Machine-learning estimates, not calculations

Formula	Method	Remark	Interfacial work of separation [J/m^2]
cubic Ni3Ge (111)/hexagonal WC (11-20) interface	ML-estimated r2SCAN+rVV10	-	4.19
cubic Nb (110)/tetragonal CuAu (001) interface	ML-estimated r2SCAN+rVV10	-	3.87
Im-3m Li(111) on I4/mcm Ta2Ni(110)	ML-estimated r2SCAN+rVV10	-	2.59
cubic ScNi2 (111)/cubic YPd3 (110) interface	ML-estimated r2SCAN+rVV10	-	4.04
tetragonal Ca4Sb2O (001)/cubic MgSe2 (100) interface	ML-estimated r2SCAN+rVV10	-	0.71
cubic HoTl (111)/cubic Au (111) interface	ML-estimated r2SCAN+rVV10	-	2.48
orthorhombic LaAsTe (001)/tetragonal Ga2AsP (100) [zincblende (110)] interface	ML-estimated r2SCAN+rVV10	-	0.64
Pm-3m LaPd3(100) on P63/mmc PtSb(10-10)	ML-estimated r2SCAN+rVV10	-	2.44
tetragonal MnGa (001)/tetragonal MoO2 (100) interface	ML-estimated r2SCAN+rVV10	-	2.86
tetragonal TaMoN (001)/hexagonal MoTe2 (0001) interface	ML-estimated r2SCAN+rVV10	this method failed a lab check: work of separation	0.89
hexagonal Mg (10-10)/cubic RaF2 (111) interface	ML-estimated r2SCAN+rVV10	this method failed a lab check: work of separation	0.61
C2/m NbAs2(001) on P63/mmc Ti(10-10)	ML-estimated r2SCAN+rVV10	-	4.47
orthorhombic ZrPtGe (101)/monoclinic YTaO4 (010) interface	ML-estimated r2SCAN+rVV10	this method failed a lab check: work of separation	1.08
cubic ThSe (100)/orthorhombic V3B4 (001) interface	ML-estimated r2SCAN+rVV10	-	2.51
hexagonal Sr (0001)/orthorhombic Ir3Si4 (100) interface	ML-estimated r2SCAN+rVV10	-	2.34
monoclinic NbSb2 (10-1)/hexagonal Ru7B3 (10-10) interface	ML-estimated r2SCAN+rVV10	-	2.76
hexagonal NiSb (0001)/orthorhombic ScAlN2 (010) [wurtzite (10-10)] interface	ML-estimated r2SCAN+rVV10	this method failed a lab check: work of separation	2.49
film of Re (0001) on tetragonal zirconia-type ZrO2 (001)	ML-estimated r2SCAN+rVV10	this method failed a lab check: a work of adhesion's change between two substrates	1.51
hexagonal Cr2AlC (0001)/hexagonal YCo5 (0001) interface	ML-estimated r2SCAN+rVV10	-	5.31
R-3m SmSI(0001) on F-43m AlP(100)	ML-estimated r2SCAN+rVV10	-	0.31
orthorhombic SrSi6N8 (010)/hexagonal MnTe (10-12) interface	ML-estimated r2SCAN+rVV10	-	1.17
cubic TmTl (110)/monoclinic LiTa3O8 (110) interface	ML-estimated r2SCAN+rVV10	this method failed a lab check: work of separation	1.85
P-62m Pt2Ge(11-21) on P63/mmc Mg(10-11)	ML-estimated r2SCAN+rVV10	-	2.88
tetragonal ZnSiAs2 (110)/orthorhombic InGaN2 (100) [wurtzite (11-20)] interface	ML-estimated r2SCAN+rVV10	-	1.38
Im-3m Mo(111) on Pm-3m K3OI(100)	ML-estimated r2SCAN+rVV10	this method failed a lab check: work of separation	1.8
film of Na (110) on ZrSi (210)	ML-estimated r2SCAN+rVV10	this method has passed no lab check, and failed one on pairs that react	1.06
P4/nmm CaHCl(001) on C2/c Ta2O5(110)	ML-estimated r2SCAN+rVV10	-	0.38
hexagonal Cr2AlC (0001)/orthorhombic Si2N2O (100) interface	ML-estimated r2SCAN+rVV10	this method failed a lab check: work of separation	3.17
cubic NdPt2 (111)/hexagonal ThNi2 (10-11) interface	ML-estimated r2SCAN+rVV10	-	3.25
orthorhombic Y3Ge5 (011)/cubic Pt (100) interface	ML-estimated r2SCAN+rVV10	-	4.17
trigonal ZrS2 (0001)/tetragonal BPO4 (100) interface	ML-estimated r2SCAN+rVV10	-	0.16
hexagonal Os (10-11)/hexagonal Zr (10-11) interface	ML-estimated r2SCAN+rVV10	-	5.49